Machine-learning estimates, not calculations

We ran surrogate r²SCAN+rVV10 on Immm LiC(011) on C2/m In2Ge2O7(010) and found that its work of separation per unit area is 1.45 J m-2.
We ran surrogate r²SCAN+rVV10 on C2/m NbSb2(10-1) on Fm-3m Ir(110) and found that its work of separation per unit area is 3.4 J m-2.
When NbB (010) deposited on SrPd$_5$ (10$\bar{1}$0) is calculated with surrogate r²SCAN+rVV10, the work of separation per unit area is 4.76 J m-2.
We ran surrogate r²SCAN+rVV10 on BiOBr (001) deposited on CaHI (001) and found that its work of separation per unit area is 0.33 J m-2.
We ran surrogate r²SCAN+rVV10 on TaS$_3$ (10$\bar{2}$) deposited on TaNi$_3$ (100) and found that its work of separation per unit area is 2.08 J m-2.
We ran surrogate r²SCAN+rVV10 on Fe (100) deposited on Sr$_3$BiN (100) (remark: this method failed a lab check: work of separation) and found that its work of separation per unit area is 1 J m-2.
We ran surrogate r²SCAN+rVV10 on Ce (111)/FeSi-structured RhSi (001) (remark: this method has passed no lab check, and failed one on pairs that react) and found that its interface separation energy is 3.08 J m-2.
When Re (0001)/Ti-terminated orthorhombic perovskite-structured CaTiO$_3$ (010) is calculated with surrogate r²SCAN+rVV10 (remark: this method failed a lab check: a work of adhesion's change between two substrates), the interface separation energy is 1.68 J m-2.
When P21/c Mg3P2O8(011) on P3121 GeO2(10-10) is calculated with surrogate r²SCAN+rVV10, the work of separation per unit area is 1.59 J m-2.
We ran surrogate r²SCAN+rVV10 on Ce (001)/anti-rutile-structured Ti$_2$N (101) (remark: this method has passed no lab check, and failed one on pairs that react) and found that its interface separation energy is 2.8 J m-2.
When P4/mmm TiAl(001) on Fd-3m LiGa(110) is calculated with surrogate r²SCAN+rVV10, the work of separation per unit area is 2.82 J m-2.
We ran surrogate r²SCAN+rVV10 on Hf$_3$Si$_2$ (110) deposited on Mo (110) and found that its work of separation per unit area is 5.04 J m-2.
When Os (0001)/lithiophosphate-structured Li$_3$PO$_4$ (010) is calculated with surrogate r²SCAN+rVV10 (remark: this method failed a lab check: a work of adhesion's change between two substrates), the interface separation energy is 0.81 J m-2.
We ran surrogate r²SCAN+rVV10 on Ti$_5$Si$_4$ (101) deposited on TaMoN (001) and found that its work of separation per unit area is 2.3 J m-2.
When VIr$_3$ (111) deposited on Nb (111) is calculated with surrogate r²SCAN+rVV10, the work of separation per unit area is 4.64 J m-2.
We ran surrogate r²SCAN+rVV10 on Ca$_2$SnO$_4$ (010) deposited on PbClF (001) and found that its work of separation per unit area is 0.68 J m-2.